Estimated by a model fitted to DFT

compound, functional, remark, work per unit area to separate the interface into two free surfaces [J m⁻²]
hexagonal Sr (10-10) grown on 3C-Ag (110), estimated r²SCAN+rVV10, -, 1.62
hexagonal Ta2AlC (0001) grown on t-ZrO2 (001), estimated r²SCAN+rVV10, this method failed a lab check: work of separation, 2.79